| Crystal | Space group | Method | Predicted band gap with spin-orbit coupling [eV] |
|---|---|---|---|
| MgRhTeCl6 | No. 163 | ML-DFT (r2SCAN) | 1.13 |
| orthorhombic BaCa$_{4}$Mg | #51 | ML-DFT (r2SCAN) | 0.01 |
| monoclinic calcium hydroxide (Ca(OH)$_{2}$) | #8 | ML-hybrid DFT (HSE06) | 6.14 |
| rhombohedral K$_{4}$Y$_{3}$SbSe$_{8}$ | #166 | ML-hybrid DFT (HSE06) | 2.46 |